- AgLaO$_3$ in Ama2: ML-r2SCAN highest infrared-active longitudinal optical mode frequency 649 cm^-1
- BaMg$_2$Sb$_2$ in P$\bar{3}$m1: ML-r2SCAN+rVV10 and r2SCAN highest infrared-active longitudinal optical mode frequency 258 cm^-1